Rough figures, taken from calculations and perturbed at random

We ran approximate HSE06 on the complex formed by a fluorine dopant on an oxygen site and an aluminum dopant on a germanium site in hexagonal GeO2 and found that its binding energy (positive if they attract) (Al_Ge(0) + F_O(+1) → Al_Ge–F_O(+1)) is 0.25 eV.
We ran approximate HSE06 on Ga on Ti's site next to Mg on Ti's site in rutile TiO2 (P42/mnm) (remark: sensitive to the host's soft mode; the host may rearrange around Ga_Ti–Mg_Ti(+2)) and found that its binding energy (positive if they attract) (Fermi level at the host's own trapped hole's level) is 0.01 eV.
We ran approximate HSE06 on the complex formed by a silicon vacancy defect and antisite carbon on the silicon sublattice in 4H-SiC (P6_3mc, #186) (remark: C_Si–v_Si can rearrange into a lower defect) and found that its transition level above valence band (0/-1) is 1.67 eV.
We ran approximate r²SCAN on Ag migration by the interstitial mechanism in Si2N2O (Cmc21) (orthorhombic, charge +1) and found that its migration barrier (along [0 0 1]) is 0.46 eV.
We ran approximate r²SCAN on diffusion of interstitial silicon in θ-Al2O3 (C2/m, #12) (+4 charge state) (remark: In r2SCAN a form with the displaced host atom further from the guest, or the host further rearranged, lies up to 0.2 eV below the lowest compact form) and found that its migration barrier (along [0 1 0]) is 1.33 eV.
When diffusion of interstitial molybdenum in zinc-blende AlAs (F-43m, #216) (neutral) is calculated with approximate HSE06 (remark: At the highest saddle the closed shell isn't the lowest electronic state; If the spin changes on the way, to 4 unpaired electrons, the barrier in r2SCAN could be as low as 2.25 eV; If the spin changes on the way, to 4 unpaired electrons, the barrier in HSE06 could be as low as 2.22 eV; If the spin changes on the way, to 2 unpaired electrons, the barrier in r2SCAN in the smaller cell could be as low as 2.72 eV), the migration barrier (in all three dimensions) is 2.9 eV.
We ran approximate r²SCAN on vanadium migration by the interstitial mechanism in Sc2O3 (Ia-3) (bixbyite, charge +2, unpaired electrons: 3) and found that its migration barrier (in all three dimensions) is 2.77 eV.
When vacancy-mediated copper diffusion on the zinc sublattice in zinc-blende ZnTe (F-43m, #216) (-3 charge state) is calculated with approximate r²SCAN (remark: The guest and the vacancy have formal charges of one sign, so they may repel, and be kept together only by the definition), the migration barrier (in all three dimensions) is 0.84 eV.
We ran approximate HSE06 on Nb on Zr's site next to interstitial F in monoclinic ZrO2 (P21/c) (remark: Nb_Zr–F_i(+2) can rearrange into a lower defect; Nb_Zr–F_i(+2) is lower with its parts further apart; Nb_Zr–F_i can rearrange into a lower defect; the host may rearrange around Nb_Zr–F_i(+2); F_i(+1) can rearrange into a lower defect; F_i can rearrange into a lower defect) and found that its binding energy (positive if they attract) (Fermi level at the host's own trapped hole's level) is -0.23 eV.
We ran approximate HSE06 on the complex formed by a zinc dopant on a gallium site and a nitrogen dopant on a phosphorus site in zinc-blende GaP (F-43m, #216) and found that its binding energy (positive if they attract) (Fermi level at the conduction band's bottom) is 0.09 eV.
We ran approximate HSE06 on the complex formed by an oxygen vacancy defect and a calcium dopant on a hafnium site in monoclinic HfO2 (P2_1/c, #14) (remark: the host may rearrange around Ca_Hf–v_O(+2); a lower state of Ca_Hf–v_O(+2) may be missing; the host may rearrange around Ca_Hf(0)) and found that its binding energy (positive if they attract) (Ca_Hf(0) + v_O(+2) → Ca_Hf–v_O(+2)) is 1.01 eV.
We ran approximate HSE06 on the complex formed by an iron dopant on a gallium site and a chlorine dopant on an oxygen site in β-Ga2O3 (C2/m, #12) and found that its binding energy (positive if they attract) (between neutral defects) is 1.45 eV.
We ran approximate HSE06 on the complex formed by fluorine at an interstitial site and a zinc dopant on a gallium site in hexagonal GaN (remark: Zn_Ga–F_i can rearrange into a lower defect; F_i can rearrange into a lower defect) and found that its binding energy (positive if they attract) (Zn_Ga(-1) + F_i(+1) → Zn_Ga–F_i(0)) is 1.09 eV.
When the complex formed by a tungsten dopant on a hafnium site and a lanthanum dopant on a zirconium site in ordered Hf0.5Zr0.5O2 (Pc, #7) (alloy in an ordered configuration) is calculated with approximate HSE06, the binding energy (positive if they attract) (La_Zr(-1) + W_Hf(+1) → La_Zr–W_Hf(0)) is 0.82 eV.
We ran approximate HSE06 on the complex formed by a titanium dopant on a silicon site and a magnesium dopant on a silicon site in beta-Si3N4 (remark: the host may rearrange around Mg_Si–Ti_Si(+1)) and found that its transition level above valence band (+1/0) is 0.39 eV.
When the complex formed by a zinc dopant on a gallium site and a tellurium dopant on an arsenic site in zinc-blende GaAs (F-43m, #216) is calculated with approximate HSE06, the binding energy (positive if they attract) (Fermi level at the valence band's top) is 0.17 eV.